Neural-network predictions:

compound; symmetry; method; formation energy per atom including spin-orbit coupling [eV atom⁻¹]
Gd2Ag5Al10Si2; I4/mmm; ML-r2SCAN; -0.29